## Ba₉Sb₃As₂P in P-1
ML-r²SCAN results
low-frequency dielectric constant: 21.0

## CaScAsSe in R3m
ML-r²SCAN results
low-frequency dielectric constant: 19.4

## Nd₄V₅Si₄O₂₂ in P-1
ML-r2SCAN+U and HSE06 results
low-frequency dielectric constant: 18.0

## CaAl₂HfO₆ in P-1
ML-r²SCAN results
low-frequency dielectric constant: 11.6

## HfTiO4 in P-1
ML-r²SCAN results
low-frequency dielectric constant: 22.3

## Na₂MgSnTe₄ in I-42m
ML-r2SCAN and r2SCAN+rVV10 results
low-frequency dielectric constant: 13.0

## AgCuZrSe3 in Cmcm
ML-r²SCAN results
low-frequency dielectric constant: 74

## BaYbO₂Br in Cmcm
ML-r²SCAN results
low-frequency dielectric constant: 12.2

## MnGe₂O₄·2H₂O in C2/c
ML-r2SCAN+U+rVV10 and HSE06 results
low-frequency dielectric constant: 6.6

## Ba₆MgRu₂O₁₂ in C2/m
ML-r2SCAN and HSE06 results
low-frequency dielectric constant: 18.1

## Zn₃(BO₃)₂ in P-1
ML-r²SCAN results
low-frequency dielectric constant: 6.9

## FePt₃O₆ in Cmmm
ML-r2SCAN+U, with HSE06's ε∞ results
low-frequency dielectric constant: 13.3

## AgCoTeO₆ in Cc
ML-r2SCAN+U, with HSE06's ε∞ results
low-frequency dielectric constant: 13.4

## NH₄LiPO₃F in P2₁/c
ML-r²SCAN results
low-frequency dielectric constant: 5.11

## YMoN3 in Pna21
ML-r2SCANh results
low-frequency dielectric constant: 40.6

## MoSb2O5 in Pnma
ML-r2SCAN+U and PBEsol+U results
low-frequency dielectric constant: 15.7

## NaMgBSe₃ in P-1
ML-r2SCANh results
low-frequency dielectric constant: 9.0

## CuInSi4P4 in P1
ML-r2SCANh results
low-frequency dielectric constant: 12.6

## Sr₂ZnAs₂ in P1
ML-r2SCAN and r2SCAN+rVV10 results
low-frequency dielectric constant: 17.0

## YSc₃O₆ in P2₁/m
ML-r2SCANh results
low-frequency dielectric constant: 19.2

## C6H12K2MnN8O16 in P-1
ML-r2SCAN+U and HSE06 results
low-frequency dielectric constant: 5.48

## MgTaF7 in P2/c
ML-r²SCAN results
low-frequency dielectric constant: 5.92

## Al₃AgO₆ in P-1
ML-r²SCAN results
low-frequency dielectric constant: 11.1

## GdHO in Pnma
ML-r²SCAN results
low-frequency dielectric constant: 15.5